# Surrogate-model predictions for known or invented materials

According to ML-HSE06, a substitutional Sb impurity at the O site in Ca₃(AsO₄)₂ (space group R3̄m, no. 166) (remark: further charges may be stable) has an acceptor level (0/-) above Ev of 3.8 eV.